Surrogate-model predictions

According to surrogate r²SCAN+rVV10, C(0001) (P6₃/mmc)/Sr₂Si(100) (Pnma) (remark: this method failed a lab check: work of separation) has a W_sep of 0.62 J m-2.
According to surrogate r²SCAN+rVV10, I4/mcm TiSb2(112) on R-3m Cs2O(0001) (remark: this method failed a lab check: work of separation) has a W_sep of 0.5 J m-2.
According to surrogate r²SCAN+rVV10, TaB(010) (Cmcm)/PtCoO₂(0001) (R-3m) has a W_sep of 7 J m-2.
At the surrogate r²SCAN+rVV10 level, RuB₂(110) (Pmmn)/Bi₂SiO₅(110) (Cmc2₁) (remark: this method failed a lab check: work of separation) shows a W_sep of 1.81 J m-2.
At the surrogate r²SCAN+rVV10 level, I41/amd Sn(101) on Fd-3m ScNi2(100) shows a W_sep of 2.87 J m-2.
According to surrogate r²SCAN+rVV10, Pt₅Se₄(001) (P2₁/c)/CdS(11-20) (P6₃mc) (remark: this method failed a lab check: work of separation) has a W_sep of 0.55 J m-2.
According to surrogate r²SCAN+rVV10, PbS(100) (Fm-3m)/PbTiO₃(100) (Pm-3m) has a W_sep of 0.73 J m-2.
According to surrogate r²SCAN+rVV10, I41/amd Zr9S2(001) on P4132 Mo3Al2C(100) has a W_sep of 4.8 J m-2.
At the surrogate r²SCAN+rVV10 level, Mg(0001) on TaN-ended Ta2N(10−11) (ε-Fe2N structure) (remark: this method has passed no lab check, and failed one on pairs that react) shows a W_sep of 1.99 J m-2.
According to surrogate r²SCAN+rVV10, CuS(0001) (P6₃/mmc)/Nb₅N₆(0001) (P6₃/mcm) has a W_sep of 2.67 J m-2.
According to surrogate r²SCAN+rVV10, Na(110) on top of CaTiO₃(001) (remark: this method failed a lab check: a work of adhesion's change between two substrates) has a W_sep of 0.69 J m-2.
At the surrogate r²SCAN+rVV10 level, SrPd₂(111) (Fd-3m)/Cu(111) (Fm-3m) shows a W_sep of 2.16 J m-2.